# ML estimates for possibly hypothetical materials

We ran ML-r2SCAN meta-GGA on Rh3Tl intermetallic [I4/mmm] and found that its lowest plasmon frequency is 18 eV.
When Au2Ga3Al intermetallic [P4/mmm] is calculated with ML-r2SCAN meta-GGA, the lowest plasmon frequency is 14 eV.
We ran ML-r2SCAN meta-GGA on Mn4Ge5 [I4/mmm] and found that its lowest plasmon frequency is 18 eV.
We ran ML-r2SCAN meta-GGA on Ca2PdIr3Sn4 intermetallic [P-4m2] and found that its lowest plasmon frequency is 14 eV.
We ran ML-r2SCAN meta-GGA on ZrVP2 [P-3m1] and found that its lowest plasmon frequency is 19 eV.
We ran ML-r2SCAN meta-GGA on ZnGa5Al4 [I4] and found that its lowest plasmon frequency is 14 eV.
When CaRuGe [P4/nmm] is calculated with ML-r2SCAN meta-GGA, the lowest plasmon frequency is 15 eV.
When Y2Ag2Au3 [I4/mmm] is calculated with ML-r2SCAN meta-GGA, the lowest plasmon frequency is 11 eV.
We ran ML-r2SCAN meta-GGA on MoMnIr2 [P4/mmm] and found that its lowest plasmon frequency is 14 eV.
We ran ML-r2SCAN meta-GGA on TiZnCuMoW [P1] and found that its lowest plasmon frequency is 16 eV.
When Y6RhIr [Pm-3] is calculated with ML-r2SCAN meta-GGA, the lowest plasmon frequency is 12 eV.
When La2PZn4Ga3 [P-4m2] is calculated with ML-r2SCAN meta-GGA, the lowest plasmon frequency is 13 eV.
When HfSc2Ti4CuAg3 [Pmm2] is calculated with ML-r2SCAN meta-GGA, the lowest plasmon frequency is 13 eV.
We ran ML-r2SCAN meta-GGA on Ru2CrAl [P4/mmm] and found that its lowest plasmon frequency is 20 eV.
When neodymium manganese phosphide (NdMnP) [P4/nmm] is calculated with ML-r2SCAN meta-GGA, the lowest plasmon frequency is 16 eV.
We ran ML-r2SCAN meta-GGA on Ba2SrAlIn2Au2 [P3m1] and found that its lowest plasmon frequency is 9 eV.
When V3CoNi2 intermetallic [P4/mmm] is calculated with ML-r2SCAN meta-GGA, the lowest plasmon frequency is 13 eV.
When scandium rhodium carbide (Sc3RhC4) [Immm] is calculated with ML-r2SCAN meta-GGA, the lowest plasmon frequency is 14 eV.
When Ca2Mg4Zn4InCu4 [P-1] is calculated with ML-r2SCAN meta-GGA, the lowest plasmon frequency is 11 eV.
When Ni3In2Sn intermetallic [Pmma] is calculated with ML-r2SCAN meta-GGA, the lowest plasmon frequency is 13 eV.
When Lu2Zn7Pt4Au5 intermetallic [Fd-3m] is calculated with ML-r2SCAN meta-GGA, the lowest plasmon frequency is 12 eV.
When Rh2IrS2 [Ibam] is calculated with ML-r2SCAN meta-GGA, the lowest plasmon frequency is 23 eV.
When SrMgPd intermetallic [Pnma] is calculated with ML-r2SCAN meta-GGA, the lowest plasmon frequency is 7 eV.
When Y2Sc3Ti4Bi3N3 [P4/mmm] is calculated with ML-r2SCAN meta-GGA, the lowest plasmon frequency is 15 eV.